ML-r2SCAN+rVV10 gives I-42d CuGaS2(110) on P4/nmm LaOF(001), fit 3 a shortest nearest-neighbour distance across the interface of 1.88 angstrom.
ML-r2SCAN predicts that Sr₂Pd₄Zn₃Ga (P-4m2) has a C13 of 77 GPa.
ML-r2SCAN+U+rVV10 shifted to the HSE06 gap gives KCoCl₃ (P2₁2₁2) an optical birefringence (λ → ∞) of 0.0161.
ML-r2SCAN gives ScPaS₃ (Cmcm) a F_vib including zero-point energy at 1000 K of -344 meV/atom.
ML-r2SCAN predicts that Rh₅ScGe₂ (C2/m) has a resistivity scaling figure of merit ρλ for the best axis of 15.2 ×10⁻¹⁶ Ω m².
ML-r2SCAN+SOC predicts that Ca₂SrS₃ (I2₁3) has a conduction-band spin splitting Δ_c of 0.0 meV.
ML-r2SCAN gives AgLaZrS₄ (Imma) (at 300 kelvin) a thermal diffusivity of the lattice of 1.00 mm²/s.
ML-r2SCAN+SOC gives Ag₂Ge₃Cl₈ (P-1) a valence-band spin-splitting strength α_v of 0.0000 eV Å.